Formula & Space group & Theory & Estimated energy gap [eV] \\
\hline
Al1 Cd1 Cs2 Eu1 Sb4 Zn1 & #21 & ML-HSE06 & 0.2 \\
BiLa2Mn6Rh7O24 & R-3 & ML-HSE06 & 2.1 \\
Bi1 Ca1 I1 S2 & #63 & ML-HSE06 & 2.7 \\
Ba4 Fe1 O8 Ta1 & #65 & ML-HSE06 & 3.3 \\